Q: What does ML-hybrid DFT (HSE06) give for the (100) surface of SrScVS(PS4)2 (space group P21/c) (from the bulk band edges)?
A: The ionization energy is 6.56 eV.

Task: estimate the ML-DFT (r2SCAN) result for In16 La1 Mg16 Y7 (space group I4/mmm).
Answer: plasma frequency 3.02 eV

Task: estimate the ML-r2SCAN+rVV10 result for Mg1 Sc4 Se1 Te4 (space group P4mm).
Answer: predicted band gap 0.00 eV

Task: estimate the ML-r2SCAN+rVV10 with HSE06 band edges result for R-3m TlBiTe2(01-12) on Pnma BaCu2S2(001).
Answer: barrier height for holes going from the film to the substrate 0.12 eV

Task: estimate the ML-r2SCAN with HSE06 band edges result for Mg on Mo's site in La4MgMo2O12 (space group C2/m) (in the growth that favours it most) (remark: further charges may be stable).
Answer: ΔH_f (E_F = E_VBM + E_g/2) 1.61 eV

Q: What does ML-r2SCAN+rVV10 give for Cl7 Fr1 Ge2 Rb2 (space group C2/m)?
A: The hole effective mass m_p* is 0.285 mₑ.

Q: What does ML-DFT (r2SCAN) give for Ag1 Mo2 O8 Y1 (space group Pccm) (remark: without LO-TO splitting)?
A: The maximum zone-center phonon frequency (no LO-TO splitting) is 931 cm⁻¹.

Task: estimate the ML-DFT (r2SCAN) result for La6In6B9SbPd2 (space group P3m1).
Answer: formation energy per atom -0.64 eV per atom

Task: estimate the ML-r2SCAN+rVV10 result for amorphous titanium-silicon-selenium (29 at.% Ti, 34 at.% Si and 37 at.% Se) (remark: a learned potential made the glass).
Answer: elastic modulus 63 GPa

Q: What does ML-DFT (r2SCAN) give for the (0001) surface of La2Th2UO10 (space group R-3m)?
A: The ionization energy is 5.95 eV.

Q: What does ML-r2SCAN+rVV10 give for Be1 Cd8 Te9 (space group C222)?
A: The formation energy per atom is -0.47 eV per atom.

Task: estimate the ML-r2SCAN+rVV10 result for Cs2CuRuWO9 (space group Cmcm).
Answer: predicted band gap 0.39 eV

Task: estimate the ML-DFT (r2SCAN) result for gallium arsenide (001) covered by calcium monosilicide.
Answer: interfacial energy -0.55 J m⁻²

Q: What does ML-hybrid DFT (HSE06) give for Ba3 O8 P1 V1 (space group R3m)?
A: The high-frequency dielectric constant is 3.08.

Q: What does ML-r2SCAN+rVV10 give for the CuZn(110)–orthorhombic perovskite-structured lanthanum indate (010) interface (remark: this method failed a lab check)?
A: The work of interfacial separation per unit area is 2.04 J m⁻².

Task: estimate the ML-r2SCAN+rVV10 result for Bi4 Cd1 La2 (space group P-4m2).
Answer: formation energy per atom -0.77 eV per atom

Task: estimate the ML-DFT (r2SCAN) result for Ga2 Ge1 O5 (space group Pbcm).
Answer: predicted band gap 3.19 eV

Q: What does an ML model of a dielectric-dependent hybrid+SOC give for the β-(InxGa1−x)2O3 (x = 0.25)/β-Ga2O3 interface grown on β-Al0.5In0.25Ga1.25O3(010) (remark: this method failed a lab check)?
A: The barrier height for electrons going from the first layer to the second layer is 0.46 eV.

Task: estimate the ML-HSE06+SOC result for the In0.625Al0.375As0.9375P0.0625/InxAl1−xP (x = 0.9375) interface grown on InP0.875Sb0.125(001) (remark: this method failed a lab check).
Answer: barrier height for electrons going from the first layer to the second layer 0.02 eV

Task: estimate the ML-DFT (r2SCAN) result for Sr3Sc2H12 (space group P-1).
Answer: ε(0) 13.2

Task: estimate the ML-DFT (r2SCAN) result for Rb6Pb6Ti4Si2O21 (space group P-31m).
Answer: compression modulus 40.4 GPa

Task: estimate the ML-r2SCAN+rVV10 result for 1L palladium disulfide supported on rhodium ditelluride.
Answer: unrelaxed work of separation W_sep 0.32 J m⁻²

Task: estimate the ML-hybrid DFT (HSE06) result for Pd1 Rh1 Sn1 Y1 (space group F-43m).
Answer: predicted band gap 0.00 eV

Task: estimate the ML-DFT (r2SCAN) result for Mg1 O8 Ta2 Th1 (space group C2/c).
Answer: ε(0) 20.7